Estimates, from a fitted model

# ML-estimated band gap [eV]
Te₀.₅₃O₀.₄₇, 1.98
Ag1 Al1 Se4 Si1, 2.90
LiSi₁.₆Ge₀.₄N₃, 5.46
K₀.₅Cs₀.₅NaS (space group Pnma), 3.33
Lu2 O11 S1 Se2, 5.19
As1 Sb1 Se5 Sn2, 0.91
S2 Sr1 Zn1, 3.31
Ba5 Hg1 O30 Te12, 3.39